{"formula": "Y₂MnGa₃", "sg": "Cm, no. 8", "xc": "ML-r²SCAN", "bulk modulus B [GPa]": 78}
{"formula": "Co₈MnLa₁₅O₃₂", "sg": "C2/m, no. 12", "xc": "ML-r2SCAN+U", "bulk modulus B [GPa]": 146}